Estimates from a network trained on simulations for known or invented materials

crystal  functional  remark  result
In0.125Al0.6875Ga0.1875As0.875P0.125–GaSb0.8125As0.1875 heterointerface, coherently strained to (001)-oriented In0.46Al0.54As  ML-HSE06 + spin-orbit coupling  this method failed a lab check  hole barrier from In0.125Al0.6875Ga0.1875As0.875P0.125 into GaAs0.1875Sb0.8125 -1.04 eV
Ga0.5In0.5As–AlAs heterointerface, coherently strained to (001)-oriented InP  ML-HSE06 + spin-orbit coupling  this method failed a lab check  hole barrier from In0.5Ga0.5As into AlAs 0.40 eV